A fitted model's guesses:

Crystal & Functional & Remark & Electron barrier height [eV] \\
\hline
cubic NiAl (110) deposited on Nb$_{2}$S$_{5}$ (001) [C2/c] & ML-r2SCAN+rVV10 with HSE06 band edges & this method failed a lab check & 0.20 \\
P63/mmc V2AlC(0001) on F-43m ZnS(110) & ML-r2SCAN+rVV10 with HSE06 band edges & this method failed a lab check & 0.76 \\
P63/mmc Ru(0001) on F-43m GaAs(111)B & ML-r2SCAN+rVV10 with HSE06 band edges & this method failed a lab check & 0.74 \\
monoclinic NbAs$_{2}$ (001) deposited on trigonal Rb$_{2}$PtC$_{2}$ (10$\bar{1}$0) & ML-r2SCAN+rVV10 with HSE06 band edges & this method failed a lab check & 0.71 \\
CsCl-type LiTl (110) deposited on cubic GaSb (100) & ML-r2SCAN+rVV10 with HSE06 band edges & this method failed a lab check & 0.51 \\
C2/m CuAl(10-1) on Fm-3m Na2Se(110), fit 3 & ML-r2SCAN+rVV10 with HSE06 band edges & this method failed a lab check & 0.55 \\
cubic RuAl (110) deposited on rhombohedral GaF$_{3}$ (01$\bar{1}$2), coincidence cell 2 & ML-r2SCAN+rVV10 with HSE06 band edges & this method failed a lab check & 1.17 \\
fcc Ag (100) deposited on post-perovskite CaPtO$_{3}$ (001) & ML-r2SCAN+rVV10 with HSE06 band edges & this method failed a lab check & 1.67 \\